Machine-learning estimates, not calculations

We ran surrogate r²SCAN+rVV10 on orthorhombic perovskite-structured LaScO3(010) covered by Pd(001) (remark: this method failed a lab check: a work of adhesion's change between two substrates) and found that its work of separation is 1.52 J/m².